Surrogate-model predictions for possibly hypothetical materials (not calculations)

We ran ML-r²SCAN+U on GdO3V in #2 and found that its hole mass is 8.0 m_e.
When LiNaO6V2 in #15 is calculated with ML-r2SCAN meta-GGA, the hole mass is 7.2 m_e.
We ran ML-r2SCAN meta-GGA on CeCuLiS3 in #63 and found that its hole mass is 2.10 m_e.
When CrF6Sc in #225 is calculated with ML-r²SCAN+U, the hole mass is 7.9 m_e.
When lithium hexafluorohafnate (Li2HfF6) in #162 is calculated with ML-r2SCAN meta-GGA, the hole mass is 6.2 m_e.
When LiY6Be4Ga3N12 in C2/c is calculated with ML-r2SCAN meta-GGA, the hole mass is 1.02 m_e.
When AgAlP2Se6 in #5 is calculated with ML-r2SCAN meta-GGA, the hole mass is 0.95 m_e.
When F8HgNb2O2 in #2 is calculated with ML-r²SCAN+rVV10, the hole mass is 6.8 m_e.
When Al2Ba3P4 in #58 is calculated with ML-r²SCAN+rVV10, the hole mass is 0.80 m_e.
We ran ML-r²SCAN+rVV10 on F8MgMo in #2 and found that its hole mass is 18.8 m_e.
We ran ML-r²SCAN+rVV10 on Al2BrIO2 in #8 and found that its hole mass is 0.93 m_e.
We ran ML-r²SCAN+U on Li4NiO6Pd in #5 and found that its hole mass is 3.3 m_e.
When K2NHCl6 in P1 is calculated with ML-r²SCAN+rVV10, the hole mass is 5.4 m_e.
We ran ML-r²SCAN+rVV10 on Cl4RbSnTl in #12 and found that its hole mass is 0.70 m_e.
We ran ML-r2SCAN meta-GGA on Ga4Ge2Na2Pt2S9 in #146 and found that its hole mass is 1.16 m_e.
When Al2IMnO8 in #157 is calculated with ML-r2SCAN meta-GGA, the hole mass is 5.1 m_e.
When Cr3O8Sr2 in #2 is calculated with ML-r²SCAN+U, the hole mass is 3.5 m_e.
We ran ML-r²SCAN, averaged at 300 K, over all directions on H2HfSe in #160 and found that its mean hole mass is 0.238 mₑ.
When Cu3InO3 in I4132 is calculated with ML-r2SCAN meta-GGA, the hole mass is 4.7 m_e.
When As4HgS8 in #15 is calculated with ML-r²SCAN+rVV10, the hole mass is 1.25 m_e.
We ran ML-r²SCAN+rVV10 on F4H8O2Se4Te in #15 and found that its hole mass is 2.72 m_e.
When F4FeTl in #15 is calculated with ML-r²SCAN+U+rVV10, the hole mass is 2.24 m_e.
We ran ML-r2SCAN meta-GGA on As2Ca2Zn in #72 and found that its hole mass is 0.51 m_e.
When GaNbO3 in Cm is calculated with ML-r²SCAN+rVV10, the hole mass is 0.92 m_e.
When CaGe4LuN7 in #186 is calculated with ML-r2SCAN meta-GGA, the hole mass is 2.11 m_e.
We ran ML-r²SCAN+U on Se18SrV13 in #1 and found that its hole mass is 6.0 m_e.
When (ClH4)2In2B2As4O16(OH)2 in P-1 is calculated with ML-r2SCAN meta-GGA, the hole mass is 10.3 m_e.
When Ce2Cs2F12KTl3 in #4 is calculated with ML-r²SCAN+U, the hole mass is 48 m_e.
When B18Cl2H10Mn2O2 in #14 is calculated with ML-r²SCAN+rVV10, the hole mass is 12.1 m_e.
When Rb4Y3ScS8 in P-1 is calculated with ML-r²SCAN+rVV10, the hole mass is 1.02 m_e.
We ran ML-r2SCAN meta-GGA on Ge3Na14P18Sn7 in #157 and found that its hole mass is 0.96 m_e.
We ran ML-r²SCAN+rVV10 on Rb3VCuTe2O8 in C2/m and found that its hole mass is 20.4 m_e.